Estimates from a network trained on simulations for possibly hypothetical materials:

Compound  Space group  System  Method  Remark  Result
a-SiO₂ with a CoSb overlayer  -  -  ML-r2SCAN  a learned potential made the glass  unrelaxed Wad 0.04 J/m^2
VNa₅S  P4/mmm, #123  -  ML-r2SCAN  -  modulus of rigidity 7.7 GPa
Ga₂TeS₂  I4₁md, #109  neutral vacant sulfur site, S-rich  ML-r²SCAN+rVV10  -  formation energy 2.65 eV
Rh₂P(111) (Fm-3m) deposited on TbHg(110) (Pm-3m)  -  -  ML-r²SCAN+rVV10  this method failed a lab check  work of separation (WoS) 3.01 J/m^2